These calculated values have been blurred a little, so none is exact

3C-SiC [F-43m], Al on Si's site next to Al on Si's site
functional: approximate DFT-HSE06
remark: Al_Si(0) may not be converged
binding energy of the complex ((Al_Si–Al_Si)^-1 formed from Al_Si^-1 + Al_Si^0, energy cost of separating the pair): 0.4 eV

AlN (aluminum nitride), defect pair of substitutional Ti on the Al site and substitutional Be on the Al site (Ti_Al–Be_Al)
functional: approximate DFT-HSE06
binding energy of the complex ((Be_Al–Ti_Al)^+1 formed from Be_Al^0 + Ti_Al^+1, energy cost of separating the pair): 0.21 eV

C (carbon) [#227], defect pair of P on a lattice site and N on a lattice site (P_C–N_C)
functional: approximate DFT-HSE06
binding energy of the complex ((N_C–P_C)^0 formed from N_C^-1 + P_C^+1, energy cost of separating the pair): 2.36 eV

monoclinic HfO2 [P21/c], N on O's site next to Y on Hf's site
functional: approximate DFT-HSE06
remark: the host may rearrange around N_O–Y_Hf(+5); N_O–Y_Hf(+5) may not be converged; the host may rearrange around N_O(+6); N_O(+6) may not be converged; the host may rearrange around Y_Hf(+1)
binding energy of the complex (Fermi level at the host's own trapped hole's level, energy cost of separating the pair): 0.76 eV

alpha-stannous oxide, defect pair of substitutional Ga on the Sn site and substitutional Ga on the Sn site (Ga_Sn–Ga_Sn)
functional: approximate DFT-HSE06
binding energy of the complex (Fermi energy at the valence band edge, energy cost of separating the pair): 0.68 eV

corundum (aluminum oxide), defect pair of substitutional Y on the Al site and substitutional C on the O site (Y_Al–C_O)
functional: approximate DFT-HSE06
binding energy of the complex (Fermi energy at mid-gap, energy cost of separating the pair): 0.18 eV

GaN (gallium(III) nitride), defect pair of substitutional O on the N site and substitutional C on the Ga site (O_N–C_Ga)
functional: approximate DFT-HSE06
binding energy of the complex (neutral pair from neutral constituents, energy cost of separating the pair): 0.95 eV

ordered Hf0.5Zr0.5O2 [#7], defect pair of a H interstitial and substitutional W on the Hf site (H_i–W_Hf), alloy in an ordered configuration
functional: approximate DFT-HSE06
remark: some electrons of W_Hf–H_i(-5) may be the host's own; W_Hf–H_i(-5) may not be converged; the host may rearrange around W_Hf–H_i(-5); some electrons of W_Hf(-6) may be the host's own; W_Hf(-6) may not be converged; the host may rearrange around W_Hf(-6)
binding energy of the complex (Fermi energy at the conduction band edge, energy cost of separating the pair): 0.31 eV

bixbyite yttria, defect pair of substitutional Ge on the Y site and substitutional Al on the Y site (Ge_Y–Al_Y)
functional: approximate DFT-HSE06
binding energy of the complex ((Al_Y–Ge_Y)^+1 formed from Al_Y^0 + Ge_Y^+1, energy cost of separating the pair): 0.46 eV